Estimates only: a machine-learned model predicted what each named method would give, and no value below is a calculation or measurement. Some random noise has been added.

The surrogate HSE06 number for the pair binding energy of zinc-blende ZnS containing the F_i defect and Si substituting for S as nearest neighbours (remark: all defects neutral) is 2.4 eV.
The surrogate HSE06 neutral-state binding energy for the As-on-Zr substitution paired with the Hf interstitial at nearest-neighbour distance in monoclinic ZrO2 is 4.5 eV.
Entry for ZnSe (F-43m) in which an empty Zn lattice site has captured the Ni_i defect (remark: all defects neutral): surrogate HSE06 pairwise binding energy = 3.54 eV.
For the pair binding energy (energy of the isolated neutral defects minus that of the neutral pair) of the 1NN complex of an added Li atom on top of the layer with the Ti_Te substitutional defect in monolayer MoTe2, surrogate HSE06 yields 1.22 eV.
Entry for H at an interstitial site and the C_i defect side by side in AlAs (remark: all defects neutral): surrogate HSE06 defect-pair binding energy = about 3.1 eV.
With exchange and correlation described by surrogate HSE06, the complex binding energy (sum of the two neutral formation energies minus that of the neutral pair) for an interstitial Hf atom paired with Te at a site normally held by O at nearest-neighbour distance in Sc2O3 (Ia-3) is 0.6 eV.
For a single Mg atom replacing Zr adjacent to the Cd-on-Zr substitution in monoclinic ZrO2, the surrogate HSE06 neutral complex binding energy is -0.5 eV.
The surrogate HSE06 functional places the pair dissociation energy (energy needed to split the neutral pair into isolated neutral defects) for a pair of adjacent defects in bulk hexagonal BN comprising Ga substituting for B and the Cr_i defect at 1.5 eV.
The surrogate HSE06 number for the binding energy (neutral pair relative to its separate neutral parts, positive if bound) of La substituting for Hf with S on the O sublattice as its nearest neighbour in HfSiO4 (I41/amd) is about 0.7 eV.
Property: pair binding strength (energy by which the neutral pair lies below its separate neutral constituents); system: a pair of adjacent defects in ZnSe (F-43m) comprising the S_i defect and a vacant Se site; surrogate HSE06 value: 6.2 eV.
For Mg occupying one Hf site and an extra W atom between lattice sites on neighbouring sites in polar orthorhombic HfO2, we find the surrogate HSE06 pair binding strength (energy by which the neutral pair lies below its separate neutral constituents) to be 6.1 eV.
The surrogate HSE06 value of the binding energy (neutral pair relative to its separate neutral parts, positive if bound) for the Ce monovacancy as a nearest neighbour of one Sb atom in place of a host O atom in fluorite CeO2 is 7.22 eV.
If you need the pair binding energy for a pair of adjacent defects in zinc-blende GaAs comprising one Nb atom in place of a host Ga atom and substitutional Cl on the As site (remark: all defects neutral), surrogate HSE06 gives 0.7 eV.
Result for the nearest-neighbour pair of the Sc interstitial and one Br atom in place of a host Se atom in bulk 2H-WSe2, surrogate HSE06 level, binding energy (separated minus paired, all defects neutral): about 0.2 eV.
Surrogate HSE06 defect-defect binding energy for an interstitial Zr atom and a single La atom replacing Cu side by side in cuprite Cu2O (remark: all defects neutral): 1.8 eV.
Our surrogate HSE06 estimate of the neutral binding energy (referenced to the two isolated neutral defects, positive if pairing is favoured) for the Ru-on-W substitution directly beside an extra Co atom between lattice sites in WSe2 (P63/mmc) is about 1.29 eV.
We consider monolayer WS2 containing one vanadium atom adsorbed on the sheet and an extra Pd atom on the monolayer as nearest neighbours, for which the surrogate HSE06 defect-pair binding energy (all species neutral, positive for attraction) is 1.86 eV.
